Surrogate-model predictions

Fm-3m Co2MnGa(110) on R-3m B(11-20)
functional: estimated r2SCAN+rVV10
remark: this method failed a lab check: work of separation
work of separation: 3.43 J/m²

I4/mmm TiAl3(101) on P-62m CaAgAs(0001)
functional: estimated r2SCAN+rVV10
remark: this method failed a lab check: work of separation
work of separation: 1.39 J/m²

LaRh(010) (Cmcm)/Co₂FeAl(110) (Fm3̄m)
functional: estimated r2SCAN+rVV10
work of separation: 2.58 J/m²

PtTe(0001) (R3̄m)/ScB₂(0001) (P6/mmm)
functional: estimated r2SCAN+rVV10
work of separation: 2.19 J/m²

NbB(111) (Cmcm)/Zr₃Al₃C₅(0001) (P6₃/mmc)
functional: estimated r2SCAN+rVV10
work of separation: 3.31 J/m²

Nb₅Si₃(101) (I4/mcm)/KAgO(110) (I4/mmm)
functional: estimated r2SCAN+rVV10
remark: this method failed a lab check: work of separation
work of separation: 1.89 J/m²

FeSe₂(001) (Pnnm)/TeO₃(0001) (R3̄c)
functional: estimated r2SCAN+rVV10
work of separation: 2.33 J/m²

InSb(100) (F4̄3m)/BaSe(100) (Fm3̄m)
functional: estimated r2SCAN+rVV10
work of separation: 0.57 J/m²

Im-3m K(110) on Pm-3n Nb3Sn(110)
functional: estimated r2SCAN+rVV10
work of separation: 1.16 J/m²

BeF₂(101̄1) (P3₁21)/NdCuS₂(001) (P2₁/c)
functional: estimated r2SCAN+rVV10
work of separation: 0.84 J/m²

LuVO₄(110) (I4₁/amd)/PtS(110) (P4₂/mmc)
functional: estimated r2SCAN+rVV10
work of separation: 0.58 J/m²

Pd₄S(001) (P4̄2₁c)/Ge(110) (Fd3̄m)
functional: estimated r2SCAN+rVV10
remark: this method failed a lab check: work of separation
work of separation: 3.28 J/m²

MoSi₂(001) (I4/mmm)/CaTi₂O₄(001) (Cmcm)
functional: estimated r2SCAN+rVV10
work of separation: 2.01 J/m²

W₅Si₃(100) (I4/mcm)/In(001) (I4/mmm)
functional: estimated r2SCAN+rVV10
work of separation: 2.01 J/m²

LaGaO₃(110) (Pnma)/Rb₂Se(111) (Fm3̄m)
functional: estimated r2SCAN+rVV10
work of separation: 0.78 J/m²

Fe₃Al(100) (Fm3̄m)/CaZrO₃(010) (Pnma)
functional: estimated r2SCAN+rVV10
remark: this method failed a lab check: work of separation
work of separation: 1.83 J/m²

RbI(110) (Fm3̄m)/Ag₂BaSnS₄(001) (I222)
functional: estimated r2SCAN+rVV10
work of separation: 0.28 J/m²

CoSn₂(101) (I4/mcm)/Nb₅N₆(101̄0) (P6₃/mcm)
functional: estimated r2SCAN+rVV10
work of separation: 2.5 J/m²

Pnma TiB(001) on C2/m Nb2Se(001)
functional: estimated r2SCAN+rVV10
work of separation: 2.38 J/m²

YB₁₂(100) (Fm3̄m)/Cu(111) (Fm3̄m)
functional: estimated r2SCAN+rVV10
work of separation: 2.98 J/m²

Ni₂Si(100) (Pnma)/YZn(111) (Pm3̄m)
functional: estimated r2SCAN+rVV10
work of separation: 3.54 J/m²

Pt₂Ge(101̄0) (P6̄2m)/AgTcO₄(101) (I4₁/a)
functional: estimated r2SCAN+rVV10
remark: this method failed a lab check: work of separation
work of separation: 0.99 J/m²

Ti₅Al₂C₃(0001) (R3̄m)/NaLuS₂(101̄4) (R3̄m)
functional: estimated r2SCAN+rVV10
remark: this method failed a lab check: work of separation
work of separation: 1.62 J/m²

BaPd(010) (Cmcm)/Pt(111) (Fm3̄m)
functional: estimated r2SCAN+rVV10
work of separation: 2.38 J/m²

TaP(001) (I4₁md)/MgTa₂O₆(100) (P4₂/mnm)
functional: estimated r2SCAN+rVV10
remark: this method failed a lab check: work of separation
work of separation: 2.55 J/m²

LaOCl(001) (P4/nmm)/NaCl(100) (Fm3̄m)
functional: estimated r2SCAN+rVV10
work of separation: 0.42 J/m²

TlCl(100) (Pm3̄m)/MgAs₄(101) (P4₁2₁2)
functional: estimated r2SCAN+rVV10
work of separation: 0.46 J/m²

TaIrTe₄(001) (Pmn2₁)/PtSe₂(0001) (P3̄m1)
functional: estimated r2SCAN+rVV10
work of separation: 0.34 J/m²

Pt(111) (Fm3̄m)/W(110) (Im3̄m)
functional: estimated r2SCAN+rVV10
work of separation: 5.72 J/m²

P63/mmc PtSb(10-10) on P63mc MoN(10-11)
functional: estimated r2SCAN+rVV10
work of separation: 1.81 J/m²

Fm-3m Rb2Se(110) on P-4m2 AlInAs2(100) [zincblende (110)]
functional: estimated r2SCAN+rVV10
work of separation: 0.8 J/m²

VTc(111) (Pm3̄m)/TaO₂(100) (P4₂/mnm)
functional: estimated r2SCAN+rVV10
work of separation: 2.62 J/m²